Estimates for ideal, clean interfaces

## Pm-3m LaCd (111) on R-3m NaHF<sub>2</sub> (11-20)
surrogate r2SCAN+rVV10 results
remark: this method failed a lab check: work of separation
interfacial work of separation: 0.65 J/m2

## Pm-3n W (111) on Fm-3m PbF<sub>2</sub> (111)
surrogate r2SCAN+rVV10 results
remark: this method failed a lab check: work of separation
interfacial work of separation: 1.74 J/m2

## P-43m Cu<sub>3</sub>TaS<sub>4</sub> (110) on Cmc2<sub>1</sub> Bi<sub>2</sub>SiO<sub>5</sub> (100)
surrogate r2SCAN+rVV10 results
interfacial work of separation: 0.78 J/m2

## P-3m1 CaMg<sub>2</sub>As<sub>2</sub> (10-11) on Pmn2<sub>1</sub> Cu<sub>2</sub>CdSiSe<sub>4</sub> (010)
surrogate r2SCAN+rVV10 results
interfacial work of separation: 0.51 J/m2

## C-terminated W<sub>2</sub>C (110) (ζ-Fe2N structure)/Pt<sub>3</sub>Sn (111) interface
surrogate r2SCAN+rVV10 results
remark: this method has passed no lab check, and failed one on pairs that react
interfacial work of separation: 2.9 J/m2

## Pm-3m YPt<sub>3</sub> (100) on Pbcn AlTaO<sub>4</sub> (010)
surrogate r2SCAN+rVV10 results
remark: this method failed a lab check: work of separation
interfacial work of separation: 1.54 J/m2

## Fm-3m Rh<sub>2</sub>P (111) on P-3m1 Sm<sub>2</sub>O<sub>2</sub>S (01-11)
surrogate r2SCAN+rVV10 results
remark: this method failed a lab check: work of separation
interfacial work of separation: 1.09 J/m2

## Fm-3m Co<sub>2</sub>MnAl (100) on Fd-3m CoCr<sub>2</sub>O<sub>4</sub> (100)
surrogate r2SCAN+rVV10 results
remark: this method failed a lab check: work of separation
interfacial work of separation: 3.06 J/m2

## I4/mcm Mo<sub>5</sub>Si<sub>3</sub> (100) on Fm-3m TaC (100)
surrogate r2SCAN+rVV10 results
interfacial work of separation: 3.18 J/m2

## P-6m2 NbN (10-10) on R-3c PrAlO<sub>3</sub> (10-14)
surrogate r2SCAN+rVV10 results
remark: this method failed a lab check: work of separation
interfacial work of separation: 1.39 J/m2

## P-3m1 Ge<sub>2</sub>As<sub>2</sub>Te<sub>5</sub> (0001) on Fddd RuAl<sub>2</sub> (101)
surrogate r2SCAN+rVV10 results
interfacial work of separation: 1.22 J/m2

## P6<sub>3</sub>/mmc Ho (0001) on I4/mmm Ba<sub>4</sub>Sb<sub>2</sub>O (101)
surrogate r2SCAN+rVV10 results
remark: this method failed a lab check: work of separation
interfacial work of separation: 1.22 J/m2

## C2/m Nb<sub>6</sub>C<sub>5</sub> (11-1) on R-3m PtCoO<sub>2</sub> (0001)
surrogate r2SCAN+rVV10 results
interfacial work of separation: 5.29 J/m2

## P6<sub>3</sub>/mmc AuSn (10-10) on Cmcm YGe (001)
surrogate r2SCAN+rVV10 results
interfacial work of separation: 1.75 J/m2

## Pm-3m TbHg (110) on I4/mmm Pt<sub>2</sub>Si (100)
surrogate r2SCAN+rVV10 results
interfacial work of separation: 2.99 J/m2

## P6/mmm HfB<sub>2</sub> (10-11) on Fm-3m NbC (100)
surrogate r2SCAN+rVV10 results
interfacial work of separation: 2.95 J/m2